Calculated results with some random noise added

We ran approximate HSE06 on a single Cl atom replacing C in the first coordination shell of P at a site normally held by C in 4H-SiC (remark: Cl_C–P_C(+4) may not be converged) and found that its fixed-charge binding energy (q = +4) is -1.22 eV.
We ran approximate HSE06 on H at an interstitial site immediately neighbouring Ga substituting for Si in α-quartz SiO2 and found that its neutral complex dissociation energy is 5.83 eV.
When Ga on Sn's site next to Na on Sn's site in alpha-SnO [P4/nmm] is calculated with approximate HSE06, the binding energy (positive if they attract) (Ga_Sn(-1) + Na_Sn(-1) → Ga_Sn–Na_Sn(-2)) is -0.08 eV.
We ran approximate HSE06 on Al on Ga's site next to interstitial F in wurtzite GaN (remark: Al_Ga–F_i can rearrange into a lower defect; F_i can rearrange into a lower defect) and found that its binding energy of the neutral pair is 0.73 eV.
When a single N atom replacing O adjacent to a vacant O site in rhombohedral LaAlO3 is calculated with approximate HSE06, the fixed-charge binding energy for N_O(+1) + v_O(+2) → N_O–v_O(+3) is 0.43 eV.
We ran approximate HSE06 on the Te_Si-C_i complex in diamond cubic Si [Fd-3m] (remark: the host may rearrange around Te_Si–C_i(+1)) and found that its binding energy (positive if they attract) (Fermi level at mid-gap) is 1.38 eV.
When Ta occupying one Hf site and substitutional S on the O site side by side in monoclinic HfO2 is calculated with approximate HSE06 (remark: a level of S_O–Ta_Hf may be missing), the binding energy (positive if they attract) (between neutral defects) is 0.29 eV.
We ran approximate HSE06 on Mg substituting for In next to a single O vacancy in bixbyite In2O3 and found that its reaction energy gain for Mg_In(-1) + v_O(+2) → Mg_In–v_O(+1) is 1.15 eV.